Output of a DFT surrogate:

## Ba9Ca8CoO21Ta [#225]
ML-r²SCAN+U results
predicted aV (lowest direct gap): -0.77 eV

## Al2CaPt2 [#55]
ML-r²SCAN results
imaginary dielectric function ε2 (interband only) at 1.25 eV: 29.8

## P63/mmc Re(0001) on Cmcm Zr3AlN(001)
ML-r²SCAN+rVV10 results
interfacial contact potential: 1.17 eV

## Ce2Ge2O5S2 [#139]
ML-r²SCAN results
spin polarization at the Fermi level: 92 %

## Br6FeTc [#15]
ML-r²SCAN+U+rVV10 results
energy separation to the next valence band of the same spin: 0.003 eV

## CsMg2Al2AuSe4 [Cc]
ML-r²SCAN+rVV10 and r²SCAN results
frequency of the highest polar LO mode: 420 1/cm

## AlCaS3 [#14]
ML-r²SCAN+rVV10 results
Young's modulus E: 54 GPa

## MnSi4SnZn14 [#139]
ML-r²SCAN results
Fermi velocity vF (rms): 6.36 ×10⁵ m/s

## Rh5ScTe [#123]
ML-r²SCAN results
transverse speed of sound: 2.89 km s⁻¹

## Ag4LaPd [#123]
ML-r²SCAN results
absorptive part ε2 of the complex permittivity for 633 nm light: 11.6

## SrNb4O6(001)/Pd(111)
ML-r²SCAN+rVV10 results
interfacial contact potential: -2.72 eV

## TiV4Zn3 [#123]
ML-r²SCAN results
largest principal value of ωp: 2.76 eV